# Estimates from a network trained on simulations for known or invented materials (not simulated directly)

Calculations on amorphous Se41Sn37In22 oxide with ML-r²SCAN+rVV10 (remark: a learned potential made the glass) yield a volumetric mass density of 5.5 g/cm3.
Calculations on the (111) SnTaRh₂ surface in Fm-3m, No. 225 with ML-r2SCAN yield a work function φ of 4.8 eV.